Estimates, from a fitted model

# ML-estimated lattice constant a [Å]
ScTeZr (F-43m) 4.09
AlBGd (P4/nmm) 3.89
B6Ni2Y5 (R-3m) 5.67
YPd2La (Fm-3m) 4.78
F6LiTiV (P42/mnm) 4.95
Na0.108Rb0.012CoO2 (R-3m) 5.73
SrPdF6 (P-4c2) 6.5
CaSiAs2 (I-42d) 7.1
K2SiHgTe4 (I-42m) 8.7
AlGeHMg (P3m1) 4.05
BaCaGe (P-62m) 6.5
Cl6K2NaSc (Fm-3m) 10.5
CRu (Pm-3m) 3.03
F4NaRh (I4/mcm) 6.6
Zr0.75Sc0.25 (P63/mmc) 4.13
Bi2FGdO4 (P4/mmm) 3.91
Nb4O11Pb (R3) 6.6
Sr2V0.84Co0.16Se4 (I4/mmm) 10.1
Li7VN3.4Br0.6 (P-43n) 7.8
TiFe1.13Ru0.2Sb (F-43m) 6.13
CCrGaMo (P63/mmc) 2.92
AsSSc (F-43m) 3.98
F2Cr0.7Re1.3O6 (Fm-3m) 8.6
F9NbTe (R3) 9.4